To the reader: each result here is what a machine-learned model estimates the named functional would give, not a calculation or measurement. Some random noise has been added.

For a system consisting of a single Al interstitial with Al at an interstitial site as its nearest neighbour in SiGe, ordered as zinc blende (the real alloy is random), the ML-HSE06 binding energy (energy released when two neutral defects form a neutral pair) is 0.82 eV.
Note on S on the As sublattice directly beside the Al interstitial in BAs: binding energy (cost of moving the two defects far apart, all species neutral) with ML-HSE06 is 0.8 eV.
With ML-HSE06, the binding energy (drop in energy from two distant neutral defects to one neutral pair) for quartz-type GeO2 containing a single Cr interstitial and Na on the Ge sublattice as nearest neighbours is 8.7 eV.
System: In at a site normally held by Ge placed at the Sn-on-Ge(001) interface (remark: an idealized interface); functional: ML-r2SCAN; segregation energy: -0.3 eV.
We report the ML-r2SCAN dopant segregation energy for the amorphous Y0.8Sr0.2O1.4/Si(001) interface with substitutional Zn on the Si site (remark: an idealized interface; a learned potential made the glass) as 0.28 eV.
The entry for one Zn atom in an interstitial position at an interface site in the amorphous CaO/Si(001) stack (remark: an idealized interface; a learned potential made the glass) records the ML-r2SCAN dopant segregation energy (best interface site relative to the semiconductor interior, negative if the interface is preferred) as -2.90 eV.
For the complex binding energy (sum of the two neutral formation energies minus that of the neutral pair) of a vacant Si site with Br substituting for Si as its nearest neighbour in SiGe, ordered as zinc blende (the real alloy is random), ML-HSE06 yields 2.65 eV.
Note that the ML-r2SCAN interfacial work of separation (both surfaces relaxed, impurity retained by the one that binds it more strongly) for the CoAl(110)/baddeleyite-type ZrO2(-111) boundary decorated with 8.3 B atoms per square nanometre (remark: not checked against measurements) is 1.1 J/m2.
Turning to one P atom in place of a host O atom as a nearest neighbour of one Li atom in an interstitial position in GeO2 (P3121), the ML-HSE06 complex binding energy (sum of the two neutral formation energies minus that of the neutral pair) amounts to 2.23 eV.
Next is a single Bi atom replacing Zn and an extra Ti atom between lattice sites side by side in InGaZnO4 (P2/m), where ML-HSE06 puts the neutral binding energy (referenced to the two isolated neutral defects, positive if pairing is favoured) at 0.35 eV.
The ML-HSE06 number for the pair binding energy (neutral charge states, negative if unbound) of the first-neighbour pair formed by substitutional Bi on the Al site and a vacancy left by a missing Al atom in zinc-blende AlAs is 3.0 eV.
In this work, the neutral-pair binding energy (positive when the pair is more stable than its separate neutral parts) for an extra Ru atom between lattice sites as a nearest neighbour of the S_Si substitutional defect in SiGe, ordered as zinc blende (the real alloy is random) at the ML-HSE06 level is 1.1 eV.
If you need the interfacial segregation energy for the amorphous In0.8Nb0.2O1.7/Si(001) heterointerface hosting an interstitial S atom (remark: an idealized interface; a learned potential made the glass), ML-r2SCAN gives -3.5 eV.
